Machine-learning estimates, not calculations

formula, space group, case, theory, result
β-Si3N4, -, In–In complex (In_Si–In_Si), ML-estimated hybrid DFT (HSE06), binding energy (positive if they attract) (In_Si(-1) + In_Si(0) → In_Si–In_Si(-1)) 0.14 eV
cubic GaAs, -, F–Li complex (F_As–Li_i), surrogate hybrid DFT (HSE06), binding energy (positive if they attract) (F_As(-2) + Li_i(+1) → F_As–Li_i(-1)) 1.35 eV
theta-Al2O3, C2/m, Ga on Al's site next to Zr on Al's site, ML-predicted hybrid DFT (HSE06), binding energy (positive if they attract) (Ga_Al(0) + Zr_Al(-1) → Ga_Al–Zr_Al(-1)) 0.3 eV
monoclinic HfO2, P21/c, Ba on Hf's site next to Sr on Hf's site, ML-predicted hybrid DFT (HSE06), binding energy (positive if they attract) (Ba_Hf(0) + Sr_Hf(-2) → Ba_Hf–Sr_Hf(-2)) 1.03 eV
4H-SiC, P6_3mc, Sc–N complex (Sc_Si–N_i), ML-estimated hybrid DFT (HSE06), binding energy (positive if they attract) (Sc_Si(-1) + N_i(0) → Sc_Si–N_i(-1)) 0.58 eV
monoclinic ZrO2, P21/c, C on O's site next to a vacancy of Zr, surrogate hybrid DFT (HSE06), binding energy (positive if they attract) (Fermi level at mid-gap) 5.88 eV
diamond-cubic Ge, -, Bi–Na complex (Bi_Ge–Na_i), estimated hybrid DFT (HSE06), binding energy (positive if they attract) (Bi_Ge(+1) + Na_i(+1) → Bi_Ge–Na_i(+2)) -0.26 eV
InGaZnO4, P2/m, "Ge–vacancy complex (Ge_Zn–Vac_Zn), chemically ordered alloy", ML-estimated hybrid DFT (HSE06), binding energy (positive if they attract) (between neutral defects) 5.34 eV
alpha-quartz SiO2, P3_221, K–P complex (K_Si–P_Si), ML-estimated hybrid DFT (HSE06), binding energy (positive if they attract) (K_Si(-2) + P_Si(+1) → K_Si–P_Si(-1)) 2.65 eV
2H-MoS2, P6_3/mmc, Be–Si complex (Be_Mo–Si_Mo), ML-predicted hybrid DFT (HSE06), binding energy (positive if they attract) (Be_Mo(0) + Si_Mo(0) → Be_Mo–Si_Mo(0)) 0.84 eV
wurtzite GaN, P63mc, C on Ga's site next to I on N's site, ML-hybrid DFT (HSE06), binding energy (positive if they attract) (C_Ga(+1) + I_N(+2) → C_Ga–I_N(+3)) 0.5 eV
zinc oxide, -, Zn-site K adjacent to the Zn self-interstitial, ML-hybrid DFT (HSE06), binding energy (positive if they attract) (K_Zn(-1) + Zn_i(+2) → K_Zn–Zn_i(+1)) 1.73 eV
β-Ga2O3, C2/m, vacancy–Ga complex (Vac_O–Ga_i), ML-estimated hybrid DFT (HSE06), binding energy (positive if they attract) (between neutral defects) 1.12 eV
C, Fd-3m, Al–K complex (Al_C–K_i), ML-predicted hybrid DFT (HSE06), binding energy (positive if they attract) (Al_C(0) + K_i(+1) → Al_C–K_i(+1)) 0.85 eV
bixbyite In2O3, Ia-3, Ge on In's site next to Y on In's site, surrogate hybrid DFT (HSE06), binding energy (positive if they attract) (between neutral defects) 0.08 eV
HfZrO4, Pc, "Sc on Zr's site next to a vacancy of Hf, an ordered alloy", ML-estimated hybrid DFT (HSE06), binding energy (positive if they attract) (Fermi level at the host's own trapped hole's level) 0.6 eV
zinc-blende GaP, F-43m, B–Ni complex (B_Ga–Ni_Ga), ML-hybrid DFT (HSE06), binding energy (positive if they attract) (B_Ga(0) + Ni_Ga(-1) → B_Ga–Ni_Ga(-1)) 0.02 eV
Si2N2O, Cmc2_1, La–P complex (La_Si–P_Si), surrogate hybrid DFT (HSE06), binding energy (positive if they attract) (Fermi level at mid-gap) 1.25 eV
wurtzite AlN, -, B–Cl complex (B_Al–Cl_i), ML-hybrid DFT (HSE06), binding energy (positive if they attract) (Fermi level at the conduction band's bottom) 1.1 eV